Estimates for ideal, clean interfaces

estimated r2SCAN+rVV10 gives hexagonal Hf<sub>5</sub>Ge<sub>3</sub>(0001) covered by ε-Ni<sub>3</sub>N(0001) an interface separation energy of 4.59 J m⁻². estimated r2SCAN+rVV10 predicts that cubic ZrO<sub>2</sub>(110) covered by cubic PbSe(110) has an interface separation energy of 0.78 J m⁻². estimated r2SCAN+rVV10 gives orthorhombic GdScO<sub>3</sub>(110) covered by hexagonal MoSe<sub>2</sub>(0001) an interface separation energy of 0.38 J m⁻². estimated r2SCAN+rVV10 predicts that wurtzite-derived Zn<sub>2</sub>PN<sub>3</sub>(100) covered by hexagonal BaAg<sub>5</sub>(11-21) (remark: this method failed a lab check: work of separation) has an interface separation energy of 1.19 J m⁻². estimated r2SCAN+rVV10 gives tetragonal Nb<sub>3</sub>B<sub>2</sub>(100) covered by tetragonal Zr<sub>2</sub>Si(101) an interface separation energy of 4.13 J m⁻². estimated r2SCAN+rVV10 gives cubic BP(110) covered by cubic CoAl(110) (remark: this method failed a lab check: work of separation) an interface separation energy of 2.75 J m⁻². estimated r2SCAN+rVV10 gives I4/mmm Sr2TiO4(001) on Cmcm BaZnOS(010) an interface separation energy of 0.39 J m⁻². estimated r2SCAN+rVV10 predicts that Cmcm Gd3NbO7(111) on R-3m BaGeF6(11-20) has an interface separation energy of 1.63 J m⁻². estimated r2SCAN+rVV10 predicts that trigonal HfSe<sub>2</sub>(0001) covered by cubic PrB<sub>6</sub>(111) (remark: this method failed a lab check: work of separation) has an interface separation energy of 0.41 J m⁻². estimated r2SCAN+rVV10 gives CrB-type TaB(010) covered by cubic ZrRu(100) an interface separation energy of 7.39 J m⁻². estimated r2SCAN+rVV10 predicts that hexagonal WC(10-10) covered by anti-ThCr2Si2-type Gd<sub>2</sub>BiO<sub>2</sub>(001) has an interface separation energy of 3.34 J m⁻². estimated r2SCAN+rVV10 gives P6/mmm ZrB2(11-20) on Fd-3m MgCu2(100) an interface separation energy of 3.23 J m⁻².